Ga0.375In0.625As/In0.5Al0.5As0.75P0.25 interface (substrate: Al0.25Ga0.75Sb(110)); ML-HSE06+SOC (remark: this method failed a lab check); conduction band lineup (In0.5Al0.5As0.75P0.25 measured from In0.625Ga0.375As) 0.6 eV
Ga0.5In0.5As/Al0.1875Ga0.8125As0.5625Sb0.4375 interface (substrate: GaAs(001)); ML-HSE06+SOC (remark: this method failed a lab check); conduction band lineup (Al0.1875Ga0.8125As0.5625Sb0.4375 measured from In0.5Ga0.5As) 0.6 eV